Rough figures, taken from calculations and perturbed at random

- hexagonal GaN, Cd on Ga's site next to F on N's site: approximate HSE06 transition level above valence band (+1/-1) 3.34 eV